Estimates from a network trained on simulations for materials that may not exist.

When a Sn$_{In}$ center in Ga1 In1 O3 [R-3] (at the allowed chemical potentials that minimize its formation energy) is calculated with ML-r2SCAN with HSE06 band edges (remark: further charges may be stable), the formation energy for E$_F$ in the middle of the band gap is -1.5 eV.